Estimated by a model fitted to DFT

compound & symmetry & case & functional & remark & result \\
\hline
monoclinic ordered Hf0.5Zr0.5O2 & Pc, no. 7 & complex of a substitutional beryllium impurity at the hafnium site and a substitutional aluminum impurity at the hafnium site, alloy in an ordered configuration & ML-estimated hybrid DFT (HSE06) & - & binding energy (positive if they attract) (Fermi level at the host's own trapped hole's level) 1.19 eV \\
Si3N4 & P63/m & Y migration by the interstitial mechanism, β-phase, charge +3 & ML-predicted hybrid DFT (HSE06) & - & migration barrier 0.31 eV \\
alpha-Al2O3 & R-3c & S on O's site next to Sc on Al's site & surrogate hybrid DFT (HSE06) & shallow levels aren't counted & transition level above valence band (+4/+2) 0.67 eV \\
zinc-blende Si0.5Ge0.5 & - & complex of the lithium interstitial and a substitutional boron impurity at the silicon site, alloy in an ordered configuration & ML-predicted hybrid DFT (HSE06) & - & binding energy (positive if they attract) (between neutral defects) 1.46 eV \\